BaZr5O11 [P21/c], (10-1) surface
functional: an ML model of the study of adsorption in HSE06 (starting from r2SCAN's structures)
hydrogen adsorption energy calculated with the HSE06 hybrid functional: 1.18 eV

a-Hf0.51Al0.36Ta0.13O1.885
functional: ML-r²SCAN
remark: a learned potential made the glass
ε_s: 15.6

a-In13Se53Sn12Te22
functional: ML-r2SCAN+rVV10
remark: a learned potential made the glass
Young modulus: 23.4 GPa

ScAlN2 (010) [Pmc2_1] [wurtzite (10-10)]/Sr3Sn2O7 (100) [Cmcm] heterostructure, coincidence cell 2
functional: ML-r2SCAN+rVV10 with HSE06 band edges
valence band lineup (film measured from the substrate): 2.18 eV

ordered Mn5Si0.5Sn0.5O8 [No. 38]
functional: ML-r2SCAN+U
K_0: 141 GPa

amorphous Ni76Ti24 oxide
functional: ML-r²SCAN
remark: a learned potential made the glass
ε_s: 16.4

β-Al1.5In0.5O3/β-Al0.5Ga1.5O3 on β-Ga2O3(−201)
functional: an ML model of a dielectric-dependent hybrid with spin–orbit coupling
remark: this method failed a lab check
conduction band lineup (second layer measured from the first layer): -0.66 eV

amorphous As31Sb12Se57
functional: ML-r2SCAN+D3
remark: a learned potential made the glass
estimated bandgap energy with band tails omitted: 1.61 eV

MoV2BaO8 [No. 12]
functional: ML-r2SCAN+U
estimated band-gap energy: 1.10 eV

a-Hf0.52Al0.48OxNy (N/(N+O) = 0.14)
functional: ML-r²SCAN
remark: a learned potential made the glass
ε_s: 15.2

Mg2Sn4Se3S3 [P-1]
functional: ML-r2SCAN+rVV10
mean linear CTE at room temperature: 14.4 ppm/K

In0.125Al0.875As/InAs0.0625P0.9375 on In0.125Ga0.875As(001)
functional: ML-HSE06 with spin–orbit coupling
remark: this method failed a lab check
conduction band lineup (second layer measured from the first layer): -0.44 eV

YSb/Si (001) metal-semiconductor junction, with Se segregated at the interface
functional: ML-r2SCAN with HSE06 band edges
remark: this method failed a lab check
φ_Bn: 0.32 eV

Mn2ZrGe2(213) slab [No. 139]
functional: ML-r²SCAN
workfunction: 4.11 eV

ordered Lu3ZrSi1.5Ge0.5Se2 [No. 194]
functional: ML-r²SCAN
formation energy: -1.41 eV per atom

a-Ge9S44Se47
functional: ML-r2SCAN+rVV10
remark: a learned potential made the glass
formation energy: 0.02 eV per atom